Predictions of a model fitted to DFT for known or invented materials (not first-principles results):

With ML-DFT-r2SCAN, we obtain for amorphous Fe0.55W0.14B0.31 alloy (remark: a learned potential made the glass) a ρ of 9.6 g/cc. With ML-DFT-r2SCAN, we obtain for the (2 1 0) surface plane of ScMn (space group #221) a surface energy of 1.4 J m-2. Calculations on Zn solute in hcp Co at 650 K with ML-DFT-r2SCAN yield a free energy of grain boundary segregation of -0.1 eV. With ML-r2SCAN with HSE06 band edges, we obtain for a ZrNi contact on AlN(0001) (remark: this method failed a lab check) an electron barrier height of 2.8 eV. With ML-r2SCAN+U, we obtain for Bi2MnPtO6 (space group #146) (remark: without LO-TO splitting) a highest Γ-point phonon frequency of 598 1/cm. Calculations on C14H10N2O4PtSe4 (space group #2) with ML-r2SCAN+rVV10 yield an E_form of -0.2 eV atom⁻¹. With ML-r2SCAN+U, we obtain for MoGa2PoO8 (space group #65) (remark: without LO-TO splitting) a highest Γ-point phonon frequency of 819 1/cm. With ML-r2SCAN+rVV10, we obtain for a film of P-3m1 BaMg2Bi2(10-11) on I-42d AgAlSe2(101), coincidence cell 3 (remark: this method failed a lab check) an ideal work of separation (W_sep) of 0.7 J m-2.